These calculated values have been blurred a little, so none is exact.

With exchange and correlation described by approximate HSE06, the Eb for (O_S–Hᵢ)¹⁺ from O_S⁰ + Hᵢ¹⁺ (positive if bound) for a defect pair of O incorporated on the S sublattice and a H interstitial defect in 2H-MoS₂ (P6₃/mmc, no. 194) is 0.78 eV.
Modelling an interstitial Na atom at the GaAs-on-Ge(001) interface (1.55 x 10^14 cm^-2) with approximate r2SCAN, one finds that the interface segregation energy with respect to a bulk-like site in GaAs is -0.13 eV.
For a system consisting of an In₀.₀₆₂₅Al₀.₁₈₇₅Ga₀.₇₅As/Al₀.₆₈₇₅Ga₀.₃₁₂₅As₀.₈₇₅P₀.₁₂₅ heterostructure, pseudomorphic on GaAs(001), the approximate HSE06 + spin-orbit coupling valence band discontinuity ΔEv (positive if higher in In₀.₀₆₂₅Al₀.₁₈₇₅Ga₀.₇₅As) is 0.53 eV.
Method: approximate r2SCAN; property: interface segregation energy with respect to a bulk-like site in GaAs; structure: P in place of As at the interface of In0.25Ga0.75As on GaAs(001) (1.56×10¹⁴ per cm²); value: about 0.00 eV.
We report the approximate r2SCAN Eb for (Ba_Hf–Cuᵢ)⁰ from Ba_Hf²⁻ + Cuᵢ²⁺ (positive if bound) for a defect pair of Ba incorporated on the Hf sublattice and a Cu interstitial defect in monoclinic HfO₂ as 1.66 eV.
With exchange and correlation described by approximate r2SCAN, the relative energy of the most stable configuration found at 4.21 Å separation (q = -1, closest pair set to zero) for a defect pair of Al incorporated on the Mg sublattice and a Mg vacancy in MgO is -0.06 eV.
In approximate HSE06, the interface segregation energy with respect to a bulk-like site in Si₀.₇₅Ge₀.₂₅ associated with the Si/Si₀.₇₅Ge₀.₂₅(001) heterostructure with Be replacing an interfacial Ge or Si atom (1.66 x 10^14 cm^-2) (remark: the alloy is an ordered stand-in) is 0.0 eV.
[approximate HSE06] The (4−/2−) level relative to the valence band maximum for a defect pair of Sr incorporated on the Hf sublattice and Sr incorporated on the Hf sublattice in polar orthorhombic HfO₂ (Pca2₁, no. 29) is 2.07 eV.
For 1L-In2Se3-tet/1L-MoSeTe (remark: this method failed a lab check: barrier for holes), the valence band discontinuity ΔEv (positive if higher in MoSeTe) at the approximate r2SCAN+rVV10 with HSE06 band edges level of theory is 0.91 eV.
Estimated Eb for neutral pair from neutral constituents (positive if bound) for a defect pair of Be incorporated on the Al sublattice and a H interstitial defect in AlAs (approximate HSE06): 2.60 eV.
